Rough figures, taken from calculations and perturbed at random

## monoclinic hafnium dioxide, S–Sc complex (S_O–Sc_Hf)
approximate DFT-HSE06 results
remark: S_O–Sc_Hf(+5) may not be converged; a level of S_O–Sc_Hf may be missing
transition level above valence band (+5/+3): 1.13 eV

## hafnium zirconate [Pc, monoclinic], N–W complex (N_O–W_Hf), ordered mixed crystal
approximate DFT-HSE06 results
remark: a level of N_O–W_Hf may be missing
transition level above valence band (0/-1): 4.33 eV

## alpha-aluminium oxide, C–Ge complex (C_O–Ge_Al)
approximate DFT-HSE06 results
remark: C_O–Ge_Al(-3) has rearranged away from the named sites
transition level above valence band (-1/-3): 6.86 eV

## 4H-carborundum, vacancy–F complex (V_Si–Fᵢ)
approximate DFT-HSE06 results
remark: v_Si–F_i(+1) can rearrange into a lower defect; v_Si–F_i can rearrange into a lower defect
transition level above valence band (+1/0): 0.58 eV